# Neural-network predictions

* Sr0.5Pb0.5HfO3/LaAl0.5In0.5O3 on BiScO3(001): an ML model of a dielectric-dependent hybrid + spin-orbit coupling (remark: this method failed a lab check) conduction band lineup (LaAl0.5In0.5O3 measured from Sr0.5Pb0.5HfO3) 1.18 eV
* K0.5Ag0.5Nb0.75Sb0.25O3/K0.5Na0.5TaO3 on a (001) K0.5Ag0.5Nb0.75Sb0.25O3 substrate: an ML model of a dielectric-dependent hybrid + spin-orbit coupling (remark: this method failed a lab check) conduction band lineup (K0.5Na0.5TaO3 measured from K0.5Ag0.5Nb0.75Sb0.25O3) 0.68 eV
* Ca0.5Pb0.5SnO3/LaScO3 on a (001) Ba0.5Sr0.5TiO3 substrate: an ML model of a dielectric-dependent hybrid + spin-orbit coupling (remark: this method failed a lab check) conduction band lineup (LaScO3 measured from Ca0.5Pb0.5SnO3) 2.03 eV
* PbHfO3/KNbO3 on a (001) PrScO3 substrate: an ML model of a dielectric-dependent hybrid + spin-orbit coupling (remark: this method failed a lab check) conduction band lineup (KNbO3 measured from PbHfO3) -1.17 eV